* amorphous CaBP (atomic ratio Ca:B:P = 9:33:58): ML-r²SCAN (remark: a learned potential made the glass) formation energy -0.3 eV/atom
* amorphous Ta<sub>26.8</sub>Zr<sub>2</sub>O<sub>71.1</sub>: ML-r2SCAN+rVV10 (remark: a learned potential made the glass) modulus of elasticity in tension 94 GPa
* Fe3Pd5 (P4/mmm), (001) surface: ML-r²SCAN surface formation energy 1.7 J/m^2
* amorphous Si–Ca–La–Al–O–N (20.1 at.% Si, 9.2 at.% Ca, 8 at.% La, 2.8 at.% Al, 48.5 at.% O and 11.4 at.% N): ML-r2SCAN+rVV10 (remark: a learned potential made the glass) modulus of elasticity in tension 90 GPa